Estimated by a model fitted to DFT

compound; method; work of separation (WoS) [J/m^2]
I4/mcm Nb5Si3(100) on Fm-3m Al(111); estimated r2SCAN+rVV10; 3.51
Fm-3m MgO(100) on P213 ZrOS(100); estimated r2SCAN+rVV10; 1.44
Pm-3m VTc(100) on P4/mbm Mo3B2(110); estimated r2SCAN+rVV10; 6.38
ZrPtGe(101) [Pnma]/YPd3(100) [Pm-3m]; estimated r2SCAN+rVV10; 3.3